Machine-learning estimates, not calculations

compound & functional & remark & W_sep [J/m²] \\
\hline
silver(001)/TiAl-ended Ti3AlN(001) interface & ML-estimated r2SCAN+rVV10 & this method has passed no lab check, and failed one on pairs that react & 2.32 \\
tetragonal manganese(II) fluoride (100) covered by cubic osmium monosilicide (100) & ML-estimated r2SCAN+rVV10 & - & 1.16 \\
rhombohedral magnesium titanate (01-12) covered by hexagonal ruthenium(10-11) & ML-estimated r2SCAN+rVV10 & this method failed a lab check: work of separation & 1.9 \\
hcp osmium(10-11) covered by orthorhombic platinum digermanide (010) & ML-estimated r2SCAN+rVV10 & - & 3.74 \\